LuNdO₃ in contact with GaN was studied in ML-r2SCAN with hybrid band edges (remark: a learned potential made the glass; this method failed a lab check; 4f levels left out), where its conduction band lineup (LuNdO₃ measured from GaN) equals 1.40 eV.
Si₀.₈La₀.₂O₁.₁₆N₀.₅ in contact with 4H-SiC was studied in ML-r2SCAN with hybrid band edges (remark: a learned potential made the glass; this method failed a lab check), where its conduction band lineup (Si₀.₈La₀.₂O₁.₁₆N₀.₅ measured from 4H-SiC) equals 2.10 eV.
Within ML-r2SCAN with hybrid band edges, amorphous Ta0.9Sc0.1O2.4 on Ge (remark: a learned potential made the glass; this method failed a lab check) is found to have a conduction band lineup (Ta₀.₉Sc₀.₁O₂.₄ measured from Ge) of 1.70 eV.
Within ML-r2SCAN with hybrid band edges, Hf₂Lu₂O₇ in contact with GaN (remark: a learned potential made the glass; this method failed a lab check) is found to have a conduction band lineup (Hf₂Lu₂O₇ measured from GaN) of 1.73 eV.
Within ML-r2SCAN with hybrid band edges, after melting in r2SCAN, P₀.₇Si₀.₃O₂.₃₅ in contact with Ge (remark: this method failed a lab check) is found to have a conduction band lineup (P₀.₇Si₀.₃O₂.₃₅ measured from Ge) of 4.55 eV.
Within ML-r2SCAN with hybrid band edges, amorphous Hf0.8Sr0.2O1.8 on 4H-SiC (remark: a learned potential made the glass; this method failed a lab check) is found to have a conduction band lineup (Hf₀.₈Sr₀.₂O₁.₈ measured from 4H-SiC) of 0.74 eV.
Within ML-r2SCAN with hybrid band edges, Ta₂Hf₂O₉ in contact with 4H-SiC (remark: a learned potential made the glass; this method failed a lab check) is found to have a conduction band lineup (Ta₂Hf₂O₉ measured from 4H-SiC) of 0.52 eV.
Within ML-r2SCAN with hybrid band edges, In₀.₆Nb₀.₄O₁.₉ in contact with GaN (remark: a learned potential made the glass; this method failed a lab check) is found to have a conduction band lineup (In₀.₆Nb₀.₄O₁.₉ measured from GaN) of -0.08 eV.
Mg₀.₉P₀.₁O₁.₁₅ in contact with 1L-MoTe₂ was studied in ML-r2SCAN with hybrid band edges (remark: a learned potential made the glass; this method failed a lab check), where its conduction band lineup (Mg₀.₉P₀.₁O₁.₁₅ measured from MoTe₂) equals 2.65 eV.
Hf₀.₆La₀.₄O₁.₈ in contact with InP was studied in ML-r2SCAN with hybrid band edges (remark: a learned potential made the glass; this method failed a lab check), where its conduction band lineup (Hf₀.₆La₀.₄O₁.₈ measured from InP) equals 2.65 eV.
Within ML-r2SCAN with hybrid band edges, Sr₀.₇Al₀.₃O₁.₁₅ in contact with InP (remark: a learned potential made the glass; this method failed a lab check) is found to have a conduction band lineup (Sr₀.₇Al₀.₃O₁.₁₅ measured from InP) of 2.24 eV.
amorphous Y0.7Al0.3O1.09N0.27 on GaN was studied in ML-r2SCAN with hybrid band edges (remark: a learned potential made the glass; this method failed a lab check), where its conduction band lineup (Y₀.₇Al₀.₃O₁.₀₉N₀.₂₇ measured from GaN) equals 1.36 eV.
Within ML-r2SCAN with hybrid band edges, Dy₀.₈Sr₀.₂O₁.₄ in contact with 4H-SiC (remark: a learned potential made the glass; this method failed a lab check; 4f levels left out) is found to have a conduction band lineup (Dy₀.₈Sr₀.₂O₁.₄ measured from 4H-SiC) of -0.34 eV.
Within ML-r2SCAN with hybrid band edges, amorphous HfTiO4 on monolayer MoTe2 (remark: a learned potential made the glass; this method failed a lab check) is found to have a conduction band lineup (HfTiO₄ measured from MoTe₂) of 0.57 eV.
Within ML-r2SCAN with hybrid band edges, Ga₀.₆Ta₀.₄O₁.₉ in contact with 1L-WSe₂ (remark: a learned potential made the glass; this method failed a lab check) is found to have a conduction band lineup (Ga₀.₆Ta₀.₄O₁.₉ measured from WSe₂) of 0.47 eV.
Within ML-r2SCAN with hybrid band edges, Mg₀.₉Sm₀.₁O₁.₀₅ in contact with GaN (remark: a learned potential made the glass; this method failed a lab check; 4f levels left out) is found to have a conduction band lineup (Mg₀.₉Sm₀.₁O₁.₀₅ measured from GaN) of 0.96 eV.